Neural-network predictions for real and hypothetical materials

HfCuSiP in P3m1, no. 156 by ML-r2SCAN => formation enthalpy -0.6 eV atom⁻¹
Ac6SbP2Te3 in C2/m by ML-r2SCAN+rVV10 => shear modulus 33 GPa